Estimated by a model fitted to DFT

When tetragonal NbAs(103) with a tetragonal CoPt(101) overlayer is calculated with ML-predicted r2SCAN+rVV10, the W$_{sep}$ is 2.74 J m⁻². When rutile IrO$_2$(101) with a hexagonal Mo$_2$GaC(0001) overlayer is calculated with ML-predicted r2SCAN+rVV10, the W$_{sep}$ is 5.03 J m⁻². We ran ML-predicted r2SCAN+rVV10 on chalcopyrite AgGaTe$_2$(101) with a hexagonal Ti$_2$GaC(10-10) overlayer (remark: this method failed a lab check: work of separation) and found that its W$_{sep}$ is 1.14 J m⁻². We ran ML-predicted r2SCAN+rVV10 on rhombohedral Ba$_3$Nb$_2$O$_8$(0001) with a cubic YB$_{12}$(111) overlayer (remark: this method failed a lab check: work of separation) and found that its W$_{sep}$ is 0.42 J m⁻². We ran ML-predicted r2SCAN+rVV10 on fcc Pt(111) with a hexagonal Zr$_5$Al$_3$C(0001) overlayer and found that its W$_{sep}$ is 5.1 J m⁻². We ran ML-predicted r2SCAN+rVV10 on tetragonal CoPt(001) with a tetragonal FeNi(100) overlayer and found that its W$_{sep}$ is 4.78 J m⁻². We ran ML-predicted r2SCAN+rVV10 on tetragonal LaOF(100) with a rhombohedral KLaTe$_2$(10-14) overlayer and found that its W$_{sep}$ is 0.61 J m⁻². When I4/mcm Cr5B3(001) on Cmcm Pd3Te2(010) is calculated with ML-predicted r2SCAN+rVV10, the W$_{sep}$ is 3.94 J m⁻².